ScCr4Pt (F-43m, cubic) was studied in ML-DFT-r2SCAN, where its reflectance (550 nm) equals 56 %.
Antisite barium on the zinc sublattice in BaZn2(PO4)2 (P2_1/c, monoclinic) (at the allowed chemical potentials that minimize its formation energy) was studied in ML-r2SCAN with HSE06 band edges (remark: further charges may be stable), where its formation energy with Fermi level at valence band top (charge 0) equals 1.8 eV.
Within ML-r2SCAN+U+rVV10, Ba2TiOF6 (Cc, monoclinic) is found to have a highest phonon frequency of 945 cm-1.
Within ML-DFT-r2SCAN, FMg2Pd3 (P6/mmm, hexagonal) is found to have a reflectance (633 nm) of 57 %.
Within ML-r2SCAN+rVV10, LuS(100) deposited on ScVO4(101) is found to have an interface dipole of -1.0 eV.
Hf3Zn3Ni6Pt2 (P1, triclinic) was studied in ML-DFT-r2SCAN, where its width of hyperbolic range equals 0.00 eV.
Within ML-DFT-r2SCAN, BaCaNi2Ga4 (Amm2, orthorhombic) is found to have a volume of 20 Å³/atom.
the HfNi2Si2/AlAs(110) contact was studied in ML-r2SCAN with HSE06 band edges (remark: this method failed a lab check), where its hole barrier equals 1.1 eV.